Estimated by a model fitted to DFT

Te occupying one O site paired with the Nb-on-Hf substitution at nearest-neighbour distance in m-HfO2 was studied in surrogate HSE06, where its binding energy (positive if they attract) (Nb_Hf(-1) + Te_O(-1) → Nb_Hf–Te_O(-2)) equals 0.88 eV. Interstitial Co next to interstitial F in silicon was studied in ML-HSE06, where its E_B (neutral) equals 1.57 eV.